Predictions of a model fitted to DFT for known or invented materials

crystal, symmetry, system, theory, remark, result
"Sn–Si₁₋ₓGeₓ (x = 0.53125) heterointerface, (001) orientation, at the in-plane lattice constant of Si₀.₅Ge₀.₅", -, -, ML-HSE06 + spin-orbit coupling, this method failed a lab check, conduction-band edge of Si₀.₄₆₈₇₅Ge₀.₅₃₁₂₅ above that of Sn -0.1 eV
monoclinic Br₆LaNa₃(110) slab, "C2, No. 5", -, ML-r2SCAN+rVV10, -, E_surf 0.2 J/m²
monolayer BiOCl on CuZn(110), -, -, ML-r2SCAN+rVV10 with HSE06 band edges, this method failed a lab check, Schottky barrier to the conduction band -0.1 eV
K6Tl2SeS3F24, P-3m1, -, ML-DFT (r2SCAN), -, formation energy from the elements -2.3 eV atom⁻¹
KSr16Cu15O24, Cm, -, ML-GW (G₀W₀@r2SCAN), -, predicted energy gap 3.4 eV
"GaS(0001)/Ge(100) interface, fit 2", -, -, ML-r2SCAN+rVV10, this method failed a lab check, ideal work of separation 0.3 J/m²
SrLaTiO4, I4/mcm, -, ML-DFT (r2SCAN), -, predicted energy gap 0.0 eV
tetragonal Al₂GaInS₄(001) slab, "I422, No. 97", -, ML-RPBE, -, RPBE E_ad(OH) 0.6 eV
monoclinic HfNa₂Se₃, "C2/m, No. 12", "neutral selenium vacancy (V_Se), Se-rich conditions", ML-DFT (r2SCAN), -, E_f 4.4 eV
"amorphous yttrium-antimony-selenium (60 at.% Y, 21 at.% Sb and 19 at.% Se)", -, -, ML-r2SCAN+rVV10, a learned potential made the glass, ΔE_f -1.1 eV atom⁻¹
hexagonal LaPdSi₄, "P6̄m2, No. 187", -, ML-DFT (r2SCAN), -, bulk modulus B 106 GPa
tetragonal dipotassium tetrasulfide (KS₂), "I4̄2d, No. 122", -, ML-r2SCAN+rVV10 and PBEsol+U, -, static dielectric constant 6.5
Sr2YPaO6, P21/c, -, ML-hybrid DFT (HSE06), without LO-TO splitting, maximum zone-center phonon frequency (no LO-TO splitting) 726 cm-1
cubic Al₃GaSb₄, "P4̄3m, No. 215", magnesium atom occupying a gallium lattice site (Mg_Ga), ML-r2SCAN+rVV10 with HSE06 band edges, further charges may be stable, acceptor ionization energy (0/-) 0.0 eV
tetragonal Ba₃Np₂O₁₂Rh₂Y, "P4̄m2, No. 115", -, ML-hybrid DFT (HSE06), -, predicted energy gap 2.3 eV
monoclinic H₃MoNa₃O₈Sc₃(100) slab, "P2₁/c, No. 14", -, ML-r2SCAN+rVV10, -, E_surf 0.8 J/m²
crystalline PtTa on amorphous SiO2, -, -, ML-DFT (r2SCAN), a learned potential made the glass; this method failed a lab check, EWF 4.4 eV
NiTi4N3, P63/mmc, -, "ML-r2SCAN, quasi-harmonic to first order", -, α_V/3 at 300 K (r2SCAN) 8 ppm/°C
hexagonal C(0001)/RaF₂(111) interface, -, -, ML-r2SCAN+rVV10, this method failed a lab check, ideal work of separation 0.3 J/m²
monoclinic O₈Ta₂Zn₃, "C2/c, No. 15", "interstitial zinc diffusion, ion charge: 2, path: the easiest", ML-r2SCAN on a learned potential's paths, -, barrier height for migration 0.6 eV
"NaF(100)/Si₂N₂O(100) heterointerface, fit 3", -, -, ML-r2SCAN+rVV10 with HSE06 band edges, -, valence-band edge of NaF above that of Si₂N₂O 1.0 eV
orthorhombic Fe₄O₆S₂Sr, "Pbca, No. 61", -, ML-r2SCAN+U and HSE06, -, static dielectric constant 11
a-Nb₀.₉Hf₀.₁O₂.₁N₀.₂₃/Si heterojunction, -, -, ML-r2SCAN with hybrid band edges, a learned potential made the glass; this method failed a lab check, conduction band discontinuity (barrier for electrons) 0.1 eV
rhombohedral RhV₈(011̄2) slab, "R3̄, No. 148", -, ML-DFT (r2SCAN), -, E_surf 2.9 J/m²